Estimated by a model fitted to DFT

At the surrogate r2SCAN+rVV10 level, CsCl-type PrMg (100) covered by hexagonal Be (10-11) shows an ideal work of separation (W_sep) of 2.32 J/m2.
At the surrogate r2SCAN+rVV10 level, tetragonal CuAu (001) covered by hexagonal V2AlC (0001) shows an ideal work of separation (W_sep) of 4.09 J/m2.
According to surrogate r2SCAN+rVV10, cubic ZrO2 (110) covered by tetragonal Cu2ZnGeS4 (110) has an ideal work of separation (W_sep) of 0.89 J/m2.
According to surrogate r2SCAN+rVV10, Cu3Au-type VIr3 (100) covered by B2 TbZn (110) has an ideal work of separation (W_sep) of 4.42 J/m2.
According to surrogate r2SCAN+rVV10, orthorhombic LaOS (110) covered by orthorhombic Nb2C (201) (remark: this method failed a lab check: work of separation) has an ideal work of separation (W_sep) of 2.93 J/m2.
At the surrogate r2SCAN+rVV10 level, rhombohedral LaAlO3 (10-14) covered by hexagonal HfB2 (0001) (remark: this method failed a lab check: work of separation) shows an ideal work of separation (W_sep) of 2.37 J/m2.
According to surrogate r2SCAN+rVV10, FeB-type TiB (101) covered by Co2Si-type Ni2Ge (101) has an ideal work of separation (W_sep) of 4.27 J/m2.
According to surrogate r2SCAN+rVV10, rhombohedral perovskite PrAlO3 (01-12) covered by orthorhombic SrCO3 (101) has an ideal work of separation (W_sep) of 1.29 J/m2.